Estimates, from a fitted model

# ML-estimated energy gap [eV]
Ba0.3Eu0.7Se | 2.20
CsPbF1.2Cl1.8 | 3.62
K2Lu2.91Cr0.09CuSe6 | 1.67
Fe2 Lu1 N4 | 0.45
Cs2CdSn0.78Ge0.22Se4 | 2.20
As2 Be1 Ge1 | 1.44
Li0.4Na0.6AsSe2 | 1.63
Cs6Dy21S2.72Se31.28Cl | 1.91
NaGa2AgSe4 | 2.02
Cs2W0.8Mo0.2Br6 [Fm-3m] | 1.37
Ba2Co0.2Cu0.8O6H6 | 2.81
CdH1.8Ag0.2O2 | 3.37
HN0.85P0.15O3 | 4.42
Pr2CoP2O9 | 3.99
Ag12 Sb4 Se13 | 1.59
bismuth stannate (Bi2Sn2O7) | 2.85
Cs1 S4 Sr1 Ta1 | 2.91
SnF5OI2.34Br0.66N2 | 2.14
La2CuPtO6 | 1.42
As1 Cr2 Rb1 S7 | 1.47
ZnAl1.89Ga0.11O4 | 6.26
Al0.85Ga0.15N | 5.46
ErHS0.96Sb0.04O5 [P21/c] | 5.80
O8Sc2TiW [I-4] | 3.59
ZrNCl0.99Br0.01 | 2.81
Sr1.92Ca0.08NiWO6 [I4/m] | 3.16
Si0.8As2Ge0.2Cd | 1.32
Ag1 Cd1 S3 Sb1 | 1.91
LaYSe3 | 1.57
BaYGaS4 | 3.26
Mg2Ge0.7Sn0.3 [Fm-3m] | 0.51
Ge0.16Sn0.84S | 1.28